Crystal	Symmetry	Method	Remark	Predicted Eg [eV]
triclinic TlY2ZrO7	P-1	ML-r2SCAN meta-GGA	-	1.4
tetragonal Gd5Ga3	P4/ncc	ML-r2SCAN meta-GGA	-	0.0
triclinic YSc22MoSe24S24	P1	ML-r2SCAN meta-GGA	-	0.8
MoZn31P32	P-43m	ML-r2SCAN+rVV10	-	0.1
Ba7Ca14Mo7P2O47	R-3	ML-r2SCAN meta-GGA	-	2.9
tetragonal Ta2MoB2	P4/mbm	ML-r2SCAN meta-GGA	-	0.0
La3Zr7In14Co14Pd5	Cmc21	ML-r2SCAN meta-GGA	-	0.0
rhombohedral Nd2YCo4Ni8B3	R-3m	ML-r2SCAN meta-GGA	4f levels left out	0.0